Estimates for ideal, clean interfaces

Compound	Method	Remark	Result
Pb(100) [Fm-3m]/MgIn2S4(100) [Fd-3m] interface	surrogate r2SCAN+rVV10	this method failed a lab check: work of separation	separation work 0.5 J m⁻²
NaTmS2(10-14) [R-3m]/MgIn2S4(100) [Fd-3m] interface	surrogate r2SCAN+rVV10	-	separation work 0.6 J m⁻²
Co(0001) on N-ended Ta2N(0001) (ε-Fe2N structure)	surrogate r2SCAN+rVV10	this method has passed no lab check, and failed one on pairs that react	ideal work of separation (W_sep) 2.9 J m⁻²
TiW(100) [Fd-3m] [bcc (100)]/Nb3S4(10-10) [P6_3/m] interface	surrogate r2SCAN+rVV10	-	separation work 2.5 J m⁻²